Surrogate-model predictions (not simulated directly)

ML-r²SCAN run on Zn3FeRhO6 (R3m) finished: size of hydrostatic d = 0.37 pC/N